Surrogate-model predictions

When I migration by the interstitial mechanism in GaN (space group P63mc) (wurtzite, charge +1) is calculated with ML-predicted r2SCAN, the migration barrier is 1.13 eV.
When the Sn–Sb complex (Sn_Cd–Sb_Cd) in CdTe is calculated with ML-HSE06 (remark: shallow levels aren't counted), the (3+/1+) defect level above the top of the valence band is 0.62 eV.
When the Li–Y complex (Li_i–Y_Hf) in m-HfO2 is calculated with surrogate HSE06 (remark: shallow levels aren't counted), the (1−/2−) defect level above the top of the valence band is 5.6 eV.
When the O–Lu complex (O_Zr–Lu_Zr) in baddeleyite (ZrO2) is calculated with estimated HSE06 (remark: shallow levels aren't counted), the (1−/2−) defect level above the top of the valence band is 3.41 eV.
We ran estimated HSE06 on As on Si's site next to Cu on Si's site in α-quartz SiO2 (space group P3221) and found that its association energy for EF at the VBM (energy released on pairing) is 0.31 eV.
We ran ML-predicted HSE06 on interstitial Fe diffusion in bixbyite In2O3 (space group Ia-3) (net charge 0) and found that its migration barrier is 0.84 eV.
We ran ML-HSE06 on the Zn–Sn complex (Zn_Al–Sn_Al) in AlN and found that its association energy for Sn_Al¹⁺ + Zn_Al⁰ -> (Sn_Al–Zn_Al)¹⁺ (energy released on pairing) is 0.1 eV.
We ran ML-estimated HSE06 on Ca on Sn's site next to Cl on O's site in rutile SnO2 (space group P42/mnm) (remark: shallow levels aren't counted) and found that its (1+/0) defect level above the top of the valence band is 0.69 eV.
When the vacancy–N complex (V_N–N_O) in sinoite (Si2N2O) is calculated with surrogate HSE06, the association energy for N_O¹⁻ + V_N¹⁺ -> (N_O–V_N)⁰ (energy released on pairing) is 1.34 eV.
We ran ML-estimated HSE06 on the Cl–B complex (Cl_i–B_Ge) in Ge and found that its association energy for neutral defects (energy released on pairing) is 1.3 eV.
When the Sr–Si complex (Sr_Al–Si_O) in θ-Al2O3 is calculated with estimated HSE06, the association energy for Si_O²⁻ + Sr_Al¹⁻ -> (Si_O–Sr_Al)³⁻ (energy released on pairing) is -0.55 eV.
When Ni on Si's site next to a vacancy of C in 3C-SiC (space group F-43m) is calculated with surrogate HSE06 (remark: shallow levels aren't counted), the (2+/1+) defect level above the top of the valence band is 0.06 eV.
When the Mn–Cu complex (Mn_i–Cu_i) in A-La2O3 is calculated with ML-predicted HSE06, the association energy for Cu_i¹⁺ + Mn_i²⁺ -> (Cu_i–Mn_i)³⁺ (energy released on pairing) is 0.13 eV.
When Ge on Mg's site next to Zr on Mg's site in MgO (space group Fm-3m) is calculated with surrogate HSE06, the association energy for neutral defects (energy released on pairing) is 1 eV.
When the Si–I complex (Si_Ga–I_As) in GaAs is calculated with surrogate HSE06, the association energy for I_As²⁺ + Si_Ga¹⁺ -> (I_As–Si_Ga)³⁺ (energy released on pairing) is -0.87 eV.
We ran surrogate r2SCAN on interstitial Fe diffusion in rhombohedral LaAlO3 (space group R-3c) (net charge 0) and found that its migration barrier is 1.28 eV.
We ran ML-estimated HSE06 on interstitial C diffusion in ZnO (net charge 0) and found that its migration barrier is 1.64 eV.
When Sr on Mo's site next to Zr on Mo's site in 2H-MoS2 (space group P63/mmc) is calculated with estimated HSE06, the association energy for Sr_Mo⁰ + Zr_Mo²⁻ -> (Sr_Mo–Zr_Mo)²⁻ (energy released on pairing) is 0.56 eV.
We ran ML-HSE06 on the Fe–F complex (Fe_i–F_O) in C-type Y2O3 (remark: shallow levels aren't counted) and found that its (4+/3+) defect level above the top of the valence band is 0.92 eV.
When the Si–Si complex (Si_Ga–Si_Ga) in monoclinic Ga2O3 is calculated with estimated HSE06, the association energy for EF at the CBM (energy released on pairing) is -0.3 eV.
We ran ML-HSE06 on the Y–Al complex (Y_Zn–Al_Zn) in ZnTe (remark: shallow levels aren't counted) and found that its (2+/0) defect level above the top of the valence band is 1.82 eV.
When the vacancy–Zr complex (V_As–Zr_Ga) in CuAu-I ordered In0.5Ga0.5As (ordered alloy structure) is calculated with surrogate HSE06, the association energy for Zr_Ga¹⁺ + V_As¹⁺ + 2 e⁻ -> (Zr_Ga–V_As)⁰ (energy released on pairing) is 0.31 eV.
We ran ML-predicted r2SCAN on Nb migration by the interstitial mechanism in SnO (space group P4/nmm) (tetragonal, charge +2) and found that its migration barrier is 0.91 eV.
When diffusion of the Sn_C-V_C complex in rock-salt TiC (space group Fm-3m) is calculated with surrogate r2SCAN, the migration barrier is 5.32 eV.
When the Mn–Ti complex (Mn_i–Ti_Hf) in ordered Hf0.5Zr0.5O2 (space group Pc) (ordered alloy structure) is calculated with ML-predicted HSE06, the association energy for Ti_Hf⁰ + Mn_i²⁺ -> (Ti_Hf–Mn_i)²⁺ (energy released on pairing) is 0.64 eV.
When diffusion of the Ga_Se-V_Se complex in ZnSe (singly positive) is calculated with estimated r2SCAN, the migration barrier is 1.77 eV.
We ran surrogate HSE06 on the Na–Ag complex (Na_i–Ag_Si) in Si (remark: shallow levels aren't counted) and found that its (1+/0) defect level below the bottom of the conduction band is 0.77 eV.
We ran ML-estimated r2SCAN on interstitial Lu diffusion in AlAs (triply positive) and found that its migration barrier is 1.64 eV.
We ran ML-predicted HSE06 on the Li–C complex (Li_B–C_B) in zinc-blende BN and found that its association energy for C_B¹⁺ + Li_B¹⁻ -> (C_B–Li_B)⁰ (energy released on pairing) is 1.39 eV.
When the Nb–Al complex (Nb_Zn–Al_In) in InGaZnO4 (space group P2/m) (ordered alloy structure) is calculated with ML-HSE06, the association energy for neutral defects (energy released on pairing) is 0.08 eV.
We ran ML-HSE06 on In on Si's site next to interstitial O in β-Si3N4 (space group P63/m) and found that its association energy for In_Si⁰ + O_i⁰ -> (In_Si–O_i)⁰ (energy released on pairing) is 0.71 eV.
When the Zn–B complex (Zn_Si–B_Si) in hafnon (HfSiO4) is calculated with estimated HSE06 (remark: shallow levels aren't counted), the (2−/3−) defect level above the top of the valence band is 2.38 eV.